| compound | symmetry | system | theory | remark | result |
|---|---|---|---|---|---|
| Hf2 O7 Re1 V1 | Im-3m, cubic | - | ML-r2SCAN meta-GGA | - | intensity reflection coefficient at 550 nm 18.6 % |
| Mg5 Nb4 Zr1 | P4/mmm, tetragonal | - | ML-r2SCAN meta-GGA | - | smallest principal Drude plasma energy ħω_p 2.21 eV |
| KTa3S6 | P-62m | - | ML-r2SCAN meta-GGA | - | zero-point vibrational energy (ZPVE) 42.1 meV atom⁻¹ |
| orthorhombic RbH2AsO4 | - | - | ML-r2SCAN meta-GGA | - | maximum TSM electromechanical coupling k² 0.6 % |
| Al1 Ca2 S6 Ta1 | R-3m, rhombohedral | - | ML-r2SCAN meta-GGA | - | predicted E_g^dir (with SOC) 0.73 eV |
| MgGe2O5 | P-1 | - | ML-r2SCAN meta-GGA | - | C44 85.6 GPa |
| Ti2Sn3Si | Pmma | - | ML-r2SCAN meta-GGA | - | interband ε_2 at 1.5 eV 29.5 |
| Co1 K1 O8 S2 | P-3, trigonal | - | ML-r2SCAN+U | - | CB1–CB2 separation within the CBM spin channel 0.11 eV |
| FrEuZnO3 | R3 | - | ML-r2SCAN meta-GGA | - | splitting between the top valence band and the next same-spin band 0.002 eV |
| Ag1 N1 Zr2 | Pmmn, orthorhombic | - | ML-r2SCAN meta-GGA | - | interband ε_2 at 1 eV 35.5 |
| Fr2 I6 Pt1 | Fm-3m, cubic | - | ML-r2SCAN+rVV10 | - | calculated density 6.19 g/cm3 |
| Co1 Mn4 O8 | C2/m, monoclinic | calculated at 300 K | ML-r2SCAN+U | - | κ_lat 13.1 W/mK |
| Mn3 Nb1 O8 | Cmmm, orthorhombic | - | ML-r2SCAN+U | - | lattice vibrational free energy at 298 K 55 meV atom⁻¹ |
| CaCu2P2O8 | P-1 | - | ML-r2SCAN+U | - | energy by which FM order is favored over the best competing order -6 meV per magnetic atom |
| Al3 Sr2 Te2 | C2/m, monoclinic | - | ML-r2SCAN meta-GGA | - | intensity reflection coefficient at 550 nm 39.0 % |
| Al5 Cu2 Ga5 O20 Tm2 | C2, monoclinic | - | ML-HSE06 hybrid DFT | 4f levels left out | predicted direct gap E_g^dir 3.51 eV |
| Al5 Cu1 Te8 | Cmcm, orthorhombic | - | ML-r2SCAN shifted to the HSE06 gap | - | direct absorption onset at α = 10 μm⁻¹ 2.94 eV |
| B2 Be2 F2 O6 Sr1 Zn1 | P-3, trigonal | - | ML-r2SCAN meta-GGA | - | highest polar longitudinal optical phonon frequency 1389 cm-1 |
| Mg1 P2 | Pna21, orthorhombic | calculated at 300 K | ML-r2SCAN+rVV10 | - | κ_lat 13.1 W/mK |
| Nb2 O9 V4 | P-3c1, trigonal | - | ML-r2SCAN shifted to the HSE06 gap | - | index of refraction n for 589 nm light 3.31 |
| C5 Co1 Sc4 Ta1 | P4/mmm, tetragonal | - | ML-r2SCAN meta-GGA | - | C11 366 GPa |
| Bi1 Cu1 Ge1 Y2 | P63/mmc, hexagonal | - | ML-r2SCAN meta-GGA | - | magnitude of the spin polarisation of the Fermi-level density of states 10.0 % |
| As3 Sc1 Th2 | Immm, orthorhombic | - | ML-r2SCAN meta-GGA | - | intensity reflection coefficient at 550 nm 32.4 % |
| ordered Ti0.5Zr0.5Mn | Amm2, orthorhombic | - | ML-r2SCAN meta-GGA | - | atomisation energy per atom including spin-orbit effects 4.26 eV/atom |